Learned estimates of DFT results for known or invented materials (not first-principles results).

With ML-r2SCAN+rVV10, we obtain for Ag2RbH3S4 [No. 26] an effective mass of a hole (m*h) of 1.3 mₑ.

Calculations on Rh5Sc(010) [No. 65] with ML-r2SCAN+rVV10 yield a work function of 4.7 eV.

Calculations on Fe vacancy in Fe2ScN3 [Imm2] with ML-r2SCAN with HSE06 band edges (remark: further charges may be stable) yield a (+1/0) charge transition level above the VBM of 1.0 eV.

With ML-r2SCAN with HSE06 band edges, we obtain for a chlorine atom occupying an oxygen lattice site in Ga5Bi3O12 [No. 230] (in the growth regime where the defect forms most readily) (remark: further charges may be stable) a ΔHf (EF = E_VBM + Eg/2) of 2.9 eV.

With ML-r2SCAN with HSE06 band edges, we obtain for Pd on V's site in Ga14AlVO24 [P1] (in the growth that favours it most) (remark: further charges may be stable) a ΔHf (EF = E_VBM + Eg/2) of 2.0 eV.

Calculations on the F–Ca exchange defect in ordered Sr0.5Ca0.5F2 [No. 136] (charge: 0) with ML-DFT-r2SCAN yield an energy cost of swapping two nearby atoms of 4.8 eV.

With an ML model of a dielectric-dependent hybrid+SOC, we obtain for the β-Al0.75In0.25GaO3/β-Al0.5In0.5GaO3 interface on a (010) β-Ga2O3 substrate (remark: this method failed a lab check) a conduction-band edge of β-Al0.5In0.5GaO3 above that of β-Al0.75In0.25GaO3 of -0.6 eV.

With ML-r2SCAN+rVV10, we obtain for amorphous Sb22In4Se74 (remark: a learned potential made the glass) a Young's modulus E of 19 GPa.